Approximate values: calculated results with some random noise added.

For a vacancy–H defect pair (V_{Sc}–H_{i}) in cubic scandia (Ia-3, no. 206) (remark: the host may rearrange around v_Sc–H_i(+1)), the binding energy (positive if they attract) (v_Sc(0) + H_i(+1) → v_Sc–H_i(+1)) at the approximate PBE0 level of theory is about 1.1 eV.
Within the approximate r²SCAN+rVV10 with HSE06 band edges approximation, the valence offset (film less substrate) for a film of tetragonal InGaSb2(100) [zincblende (110)] on hexagonal MoSe2(0001) takes the value 0.40 eV.
The approximate r2SCAN meta-GGA value of the segregation energy at the deepest site for I solute in Pt at 450 K is about -1.48 eV.
Using approximate HSE06 hybrid DFT, we find that the metastable transition level above valence band (-1/-2) for a Mg–Mg defect pair (Mg_{Hf}–Mg_{Hf}) in HZO (HfZrO4) (Pc, no. 7, ordered alloy phase) (remark: the host may rearrange around Mg_Hf–Mg_Hf(-2)) is 1.1 eV.
The approximate r²SCAN with HSE06 band edges result for the electron barrier of the InGaAs2(110)/ScRu interface (remark: this method failed its lab check) is 0.45 eV.
Note on cubic RuGe(110) with a B2 LiTl(110) overlayer (remark: this method failed a lab check: a barrier's change between two metals on one substrate): electron barrier with approximate r²SCAN+rVV10 with HSE06 band edges is 0.37 eV.
Checked the approximate r2SCAN meta-GGA activation energy of diffusion for diffusion of Ti-site Sn via Ti vacancies in hcp titanium and got about 2.4 eV.
With approximate HSE06 hybrid DFT, the transition level below conduction band (-1/-2) for Mg on Ga's site next to Si on As's site in zinc-blende GaAs (F-43m) is about 0.36 eV.
